Estimates for ideal, clean interfaces

According to ML-predicted r2SCAN+rVV10, rhombohedral Ti2O3(0001) grown on tetragonal CrO2(101) has an ideal work of separation of 3.52 J m⁻².
At the ML-predicted r2SCAN+rVV10 level, tetragonal ZnF2(100) grown on cubic AgCl(110) shows an ideal work of separation of 0.56 J m⁻².
According to ML-predicted r2SCAN+rVV10, WC-type MoP(0001) grown on antifluorite Rh2P(100) has an ideal work of separation of 5.56 J m⁻².
At the ML-predicted r2SCAN+rVV10 level, hexagonal Zr(0001) grown on tetragonal AcOBr(001) (remark: this method failed a lab check: work of separation) shows an ideal work of separation of 0.63 J m⁻².